formula  symmetry  case  method  remark  result
Co4N  Pm-3m  neutral N vacancy, N-rich  ML-r²SCAN  -  E_f 0.15 eV
TiMn on an amorphous HfO2 substrate  -  -  ML-r²SCAN  a learned potential made the glass; this method failed a lab check  metal gate effective work function 3.60 eV
PrNiHfAs2  No. 129  -  ML-r²SCAN  -  bulk modulus 116 GPa
C20H12FeN8Rh  P-1  -  ML-r2SCAN+rVV10  -  average electron effective mass 12.2 m_0
C15H16N2O6  No. 4  -  ML-r²SCAN  -  hole effective mass 12.3 m_0
amorphous Si0.75La0.25O1.14N0.49  -  -  an ML model of a learned potential  -  density (d) 3.71 g/cm3
CuAu(101) on Sr-ended SrZrO3(101) (orthorhombic perovskite structure)  -  -  ML-r2SCAN+rVV10 with HSE06 band edges  -  Schottky barrier to the conduction band 2.33 eV
WC/F-terminated diamond(001) Schottky contact  -  -  ML-r2SCAN with HSE06 band edges  this method failed a lab check  Schottky barrier to the conduction band 1.50 eV